Crystal; Symmetry; Functional; Optical permittivity ε_opt
Lu2ZnO4; I4/mmm; ML-hybrid DFT (HSE06); 4.00